Estimates for ideal, clean interfaces

Task: estimate the surrogate r2SCAN+rVV10 result for Pt2Ge3(100) on Tl(0001).
Answer: work of separation 1.8 J/m²

Task: estimate the surrogate r2SCAN+rVV10 result for TiH2(112) on PtCoO2(01-12).
Answer: work of separation 2.5 J/m²

Q: What does surrogate r2SCAN+rVV10 give for VH2(111) on MgBe2N2(0001) (remark: this method failed a lab check: work of separation)?
A: The work of separation is 2.15 J/m².

Task: estimate the surrogate r2SCAN+rVV10 result for Mo2N(001) on LaSeF(10-10) (remark: this method failed a lab check: work of separation).
Answer: work of separation 0.85 J/m²

Q: What does surrogate r2SCAN+rVV10 give for P63/mmc Co(0001) on R-3 CaSnF6(01-12) (remark: this method failed a lab check: work of separation)?
A: The work of separation is 0.47 J/m².

Task: estimate the surrogate r2SCAN+rVV10 result for MgAl2O4(001) covered by Cu(001) (remark: this method failed a lab check: a work of adhesion's change between two substrates).
Answer: work of separation 0.78 J/m²

Q: What does surrogate r2SCAN+rVV10 give for Pnma Co2Si(101) on P4/mbm V3B2(201)?
A: The work of separation is 5.29 J/m².

Task: estimate the surrogate r2SCAN+rVV10 result for TaN(10-10) [P-6m2] on TaO2(100).
Answer: work of separation 2.14 J/m²

Task: estimate the surrogate r2SCAN+rVV10 result for Pm-3m LaSn3(100) on Pm-3m NbIr3(111).
Answer: work of separation 3.15 J/m²

Q: What does surrogate r2SCAN+rVV10 give for I4/mcm Mo5Ge3(100) on P63/mmc Zr(10-10)?
A: The work of separation is 3.62 J/m².

Q: What does surrogate r2SCAN+rVV10 give for TaN(10-10) [P-62m] on Ba2ZrS4(001) (remark: this method failed a lab check: work of separation)?
A: The work of separation is 2.36 J/m².

Task: estimate the surrogate r2SCAN+rVV10 result for graphite-type C(0001) covered by Pt3Sn(111) (remark: this method failed its lab check).
Answer: work of separation 0.44 J/m²

Task: estimate the surrogate r2SCAN+rVV10 result for GdScO3(110) on La4Ti3O12(0001).
Answer: work of separation 1.91 J/m²

Q: What does surrogate r2SCAN+rVV10 give for Ca2Nb2O7(110) on BaTiF6(10-10)?
A: The work of separation is 0.4 J/m².

Q: What does surrogate r2SCAN+rVV10 give for Pnma Sb2S3(100) on P21/m PbTi3O7(100)?
A: The work of separation is 0.55 J/m².

Q: What does surrogate r2SCAN+rVV10 give for R-3m ScAlCO(01-12) on P-421m BaS3(001)?
A: The work of separation is 1.32 J/m².